Estimated by a model fitted to DFT

Q: What does surrogate r2SCAN+rVV10 give for P6/mmm AlB2(0001) on P42/nmc HfO2(101) (remark: this method failed a lab check: work of separation)?
A: The work of interfacial separation is 1.37 J m-2.

Q: What does surrogate r2SCAN+rVV10 give for Pn-3m Cu2O(110) covered by I4/mmm XeF2(101)?
A: The work of interfacial separation is 1.38 J m-2.

Task: estimate the surrogate r2SCAN+rVV10 result for Pnma Ni2Si(100) covered by R-3c Ni3C(11-23).
Answer: work of interfacial separation 3.89 J m-2

Task: estimate the surrogate r2SCAN+rVV10 result for Pna21 CdP2(100) covered by P42/nmc ZrO2(100).
Answer: work of interfacial separation 0.92 J m-2

Task: estimate the surrogate r2SCAN+rVV10 result for F-43m BAs(110) covered by P6/mmm NbAu2(11-20) (remark: this method failed a lab check: work of separation).
Answer: work of interfacial separation 2.43 J m-2

Task: estimate the surrogate r2SCAN+rVV10 result for Fm-3m NaCl(100) covered by I4/mcm Cr5B3(001) (remark: this method failed a lab check: work of separation).
Answer: work of interfacial separation 0.64 J m-2

Task: estimate the surrogate r2SCAN+rVV10 result for P-6m2 WC(11-20) on Fm-3m Au(100).
Answer: work of interfacial separation 3.44 J m-2

Q: What does surrogate r2SCAN+rVV10 give for R-3m CuGaO2(11-20) covered by Im-3m Mo(110) (remark: this method failed a lab check: work of separation)?
A: The work of interfacial separation is 2.18 J m-2.

Task: estimate the surrogate r2SCAN+rVV10 result for Ce(111) on CrB-type NbB(111) (remark: this method has passed no lab check, and failed one on pairs that react).
Answer: work of separation (WoS) 3.44 J m-2

Q: What does surrogate r2SCAN+rVV10 give for Pm-3m PdCu3(100) covered by Fm-3m Ag(100)?
A: The work of interfacial separation is 2.74 J m-2.

Task: estimate the surrogate r2SCAN+rVV10 result for P4/nmm PrSF(001) covered by P4/mmm TiAl(110) (remark: this method failed a lab check: work of separation).
Answer: work of interfacial separation 1.74 J m-2

Q: What does surrogate r2SCAN+rVV10 give for C2/m NbTe2(20-1) covered by I4/mmm HfH2(101)?
A: The work of interfacial separation is 0.95 J m-2.

Q: What does surrogate r2SCAN+rVV10 give for P2/c ScTaO4(110) covered by I-4 Ti3Ge(110) (remark: this method failed a lab check: work of separation)?
A: The work of interfacial separation is 1.77 J m-2.

Task: estimate the surrogate r2SCAN+rVV10 result for Pm-3n Mo3Si(111) on I4/mmm In(101).
Answer: work of interfacial separation 2.84 J m-2

Task: estimate the surrogate r2SCAN+rVV10 result for Pm-3m NdZn(110) on P63/mmc Zr(0001).
Answer: work of interfacial separation 2.71 J m-2

Q: What does surrogate r2SCAN+rVV10 give for Fm-3m NdTe(100) covered by Pm-3m ThTe(100)?
A: The work of interfacial separation is 1.58 J m-2.

Q: What does surrogate r2SCAN+rVV10 give for Fm-3m HfN(100) on P4/mbm Hf3Ge2(100)?
A: The work of interfacial separation is 2.69 J m-2.

Task: estimate the surrogate r2SCAN+rVV10 result for P6/mmm SrPd5(0001) on P-3m1 CaI2(0001) (remark: this method failed a lab check: work of separation).
Answer: work of interfacial separation 0.61 J m-2

Task: estimate the surrogate r2SCAN+rVV10 result for P4/mbm KAlF4(001) covered by Cmcm TaB(010) (remark: this method failed a lab check: work of separation).
Answer: work of interfacial separation 0.33 J m-2

Q: What does surrogate r2SCAN+rVV10 give for I41md TaP(101) covered by Fm-3m HfC(100)?
A: The work of interfacial separation is 2.29 J m-2.

Q: What does surrogate r2SCAN+rVV10 give for CoAl(110) on Ta2Si(101) (CuAl2 structure) (remark: this method has passed no lab check, and failed one on pairs that react)?
A: The work of separation (WoS) is 3.87 J m-2.

Q: What does surrogate r2SCAN+rVV10 give for Pt3Sn(111) on TaN-ended Ta2N(11−21) (ε-Fe2N structure) (remark: this method has passed no lab check, and failed one on pairs that react)?
A: The work of separation (WoS) is 3.94 J m-2.

Q: What does surrogate r2SCAN+rVV10 give for Fm-3m K2PdCl6(111) covered by P42/nmc Nb4O5(201) (remark: this method failed a lab check: work of separation)?
A: The work of interfacial separation is 1.65 J m-2.

Q: What does surrogate r2SCAN+rVV10 give for F-43m SiC(110) covered by Pm-3m HfRu(100) (remark: this method failed a lab check: work of separation)?
A: The work of interfacial separation is 4.31 J m-2.